Estimates, from a fitted model

Columns: ML-estimated formation energy [eV per atom]; ML-estimated highest zone-centre phonon frequency [cm⁻¹]
K3Ce2Cl3O15: -1.5 1079
Al0.18Sn0.82S2: -0.61 422
Fe2GeO5: -1.8 839
La2CrO3: -3.0 500
Pt3Sn2: -0.57 212
Sc5Cd3: -0.30 230
CoP4: -0.41 495
CsYbF4: -3.9 456